Estimates, from a fitted model

Columns: ML-estimated average volume per atom [Å³]; ML-estimated melting temperature T_m [K]
Si4H10I3NZr | 18.96, 510
SmAs2Co2 | 16.16, 1700
HoGe2Co10 | 12.64, 1500
Pb0.8Eu0.2Se | 29.0, 1400
Ti24SbH56I9N4 | 11.87, 920
PdPb3 | 24.9, 690
TbDyO3 | 14.21, 2500
Li2MgO8S2 | 11.61, 1000
BH5Si5BrOF4 | 15.87, 400
CeC4 | 12.60, 2400
K2Pt(IO3)6 | 15.58, 720
Hf3K2Cl2F6 | 18.05, 1200
Rb2TeF6 | 18.12, 790
Ca4Mg5BrF17 | 13.30, 1300
Ca4HgGe2SeS8 | 23.2, 1300
Y2P | 24.4, 2100